Output of a DFT surrogate for known or invented materials (not first-principles results).

ML-r2SCAN+rVV10 gives RbGaS2 [C2/c] a K$_0$ of 25.0 GPa. ML-r2SCAN+rVV10 gives Al$_3$Ta$_5$Hf$_{13}$N$_{12}$ [Cm] a K$_0$ of 235 GPa. ML-DFT (r2SCAN) gives Y3Mg2Sb5Pt20 [Fmmm] a K$_0$ of 164 GPa. ML-DFT (r2SCAN) gives CoZnSr$_2$O$_2$Se$_2$ [P3m1] a K$_0$ of 64 GPa. ML-DFT (r2SCAN) gives Sc$_3$TeSe$_3$ [I4$_1$32] a K$_0$ of 55 GPa. ML-r2SCAN+D4 predicts that MgBaNa$_2$I$_6$ [R3] has a K$_0$ of 16.8 GPa. ML-r2SCAN+rVV10 gives Ni$_2$S$_3$ (nickel(III) sulfide) [P$\bar{3}$1c] a K$_0$ of 90 GPa. ML-DFT (r2SCAN) gives BaV2N3 [Immm] a K$_0$ of 148 GPa. ML-r2SCAN+U predicts that MoBiF$_6$ [R$\bar{3}$] has a K$_0$ of 13.9 GPa. ML-DFT (r2SCAN) predicts that In$_6$Mg$_5$Sr [C2/m] has a K$_0$ of 41.7 GPa. ML-DFT-PBEsol predicts that Rh$_4$GaHf$_4$ [P$\bar{6}$m2] has a K$_0$ of 178 GPa. ML-DFT (r2SCAN) gives BaTi8NbGa26AlO5 [I4mm] a K$_0$ of 117 GPa.